Machine-learning estimates, not calculations

ML-predicted r2SCAN+rVV10 run on monoclinic Cu₂SiSe₃ (010) deposited on α-CaF₂ (110) finished: W_sep = 0.89 J/m^2
ML-predicted r2SCAN+rVV10 run on Pm-3m YMg(100) on Fm-3m Al(111) finished: W_sep = 2.41 J/m^2
ML-predicted r2SCAN+rVV10 run on D03 LaMg₃ (100) deposited on orthorhombic CoB (001) finished: W_sep = 3.22 J/m^2
ML-predicted r2SCAN+rVV10 run on cubic ScSb (100) deposited on tetragonal FePd (101) finished: W_sep = 2.16 J/m^2
ML-predicted r2SCAN+rVV10 run on orthorhombic NiSi (001) deposited on hexagonal NiSb (0001) finished: W_sep = 3.26 J/m^2
ML-predicted r2SCAN+rVV10 run on tetragonal AlGaAs₂ (112) [zincblende (110)] deposited on tetragonal ZnSiAs₂ (110) finished: W_sep = 1.82 J/m^2
ML-predicted r2SCAN+rVV10 run on trigonal Rb₂PtC₂ (101̄0) deposited on anti-Ruddlesden-Popper Na₄OI₂ (001) finished: W_sep = 0.13 J/m^2
ML-predicted r2SCAN+rVV10 run on rhombohedral NiTiO₃ (0001) deposited on antifluorite Na₂Te (111) finished: W_sep = 1.51 J/m^2
ML-predicted r2SCAN+rVV10 run on P63/mmc MoTe2(0001) on Fm-3m Li2Te(111) finished: W_sep = 0.28 J/m^2
ML-predicted r2SCAN+rVV10 run on orthorhombic CaSO₄ (100) deposited on orthorhombic BaZnOS (110) finished: W_sep = 0.64 J/m^2
ML-predicted r2SCAN+rVV10 run on hexagonal Tc (0001) deposited on cubic BAs (100) (remark: this method failed a lab check: work of separation) finished: W_sep = 3.52 J/m^2
ML-predicted r2SCAN+rVV10 run on tetragonal CoSn₂ (101) deposited on tetragonal Nb₅Se₄ (100) finished: W_sep = 0.77 J/m^2